compound & method & remark & estimated Tauc gap [eV] \\
\hline
amorphous Co55Ta21Al19Si5 oxide & ML-r2SCAN with HSE06's shift & a learned potential made the glass; this method failed a lab check & 4.26 \\
amorphous As–Te–Se (4 at.% As, 6 at.% Te and 90 at.% Se) & ML-r2SCAN with HSE06's shift & a learned potential made the glass; this method failed a lab check & 1.31 \\
amorphous AlZrTiOx (Al:Zr:Ti = 57:25:18) & ML-r2SCAN with HSE06's shift & a learned potential made the glass; this method failed a lab check & 4.41 \\
amorphous La–Ga–Si (70 at.% La, 6 at.% Ga and 24 at.% Si) & ML-r2SCAN with HSE06's shift & a learned potential made the glass; this method failed a lab check & 2.16 \\
amorphous SiPKOx (Si:P:K = 67:27:6) & ML-r2SCAN with HSE06's shift & a learned potential made the glass; this method failed a lab check & 7.58 \\
amorphous La56P32Na12 oxide & ML-r2SCAN with HSE06's shift & a learned potential made the glass; this method failed a lab check & 5.90 \\
amorphous Ge–As–Sb–Se (6 at.% Ge, 6 at.% As, 9 at.% Sb and 79 at.% Se) & ML-r2SCAN with HSE06's shift & a learned potential made the glass; this method failed a lab check & 1.46 \\
amorphous Ga39Sn7Te54 & ML-r2SCAN with HSE06's shift & a learned potential made the glass; this method failed a lab check & 0.88 \\